Surrogate-model predictions

1. o-hafnium(IV) oxide in Pca21, V(Hf)–V(Hf) pair: surrogate hybrid DFT (HSE06) binding energy (positive if they attract) (v_Hf(-1) + v_Hf(-1) → v_Hf–v_Hf(-2)) 1.39 eV
2. θ-aluminum(III) oxide, Nb(Al)–V(O) pair: estimated hybrid DFT (HSE06) binding energy (positive if they attract) (Fermi level at the conduction band's bottom) 1.5 eV
3. wurtzite zinc monoxide, C(O)–Mg(Zn) pair: ML-predicted hybrid DFT (HSE06) binding energy (positive if they attract) (C_O(+4) + Mg_Zn(0) → C_O–Mg_Zn(+4)) 0.02 eV
4. m-zirconium(IV) oxide, Mg(Zr)–Na(i) pair: ML-predicted hybrid DFT (HSE06) binding energy (positive if they attract) (Fermi level at the host's own trapped hole's level) -0.01 eV
5. 3C-carborundum, La(C)–N(C) pair: ML-estimated hybrid DFT (HSE06) binding energy (positive if they attract) (La_C(-1) + N_C(+1) → La_C–N_C(0)) 0.97 eV
6. ordered Hf0.5Zr0.5O2 in Pc, As(Zr)–Y(Hf) pair, ordered alloy: ML-predicted hybrid DFT (HSE06) binding energy (positive if they attract) (As_Zr(+1) + Y_Hf(0) → As_Zr–Y_Hf(+1)) 0.38 eV